None of the values below was calculated or measured; each is a machine-learned estimate of what the named method would yield. Some random noise has been added.

If you need the minimum segregation energy (interface minus semiconductor interior, at the most favourable site) for gallium substituting for Si at the junction of VN (rock salt) and Si (110) (remark: an idealized interface), ML-DFT-r2SCAN gives about -0.6 eV.
System: interstitial hafnium at an interface site in the TiAl2/Si (001) stack (remark: an idealized interface); functional: ML-DFT-r2SCAN; minimum segregation energy (interface minus semiconductor interior, at the most favourable site): about -2.49 eV.
Applied to a single gallium atom replacing Si at the boundary between Si (111) and a film of Ir2Si (remark: an idealized interface), ML-DFT-r2SCAN gives the dopant segregation energy (best interface site relative to the semiconductor interior, negative if the interface is preferred) as about -0.48 eV.
In this work, the best-site segregation energy for the Na/Si (001) heterointerface hosting a single zinc atom replacing Si (remark: an idealized interface) at the ML-DFT-r2SCAN level is about -1.5 eV.
